According to ML-r2SCAN + SOC, Ca2Sn (space group Fm-3m, cubic) has a conduction band spin-splitting energy of 0 meV.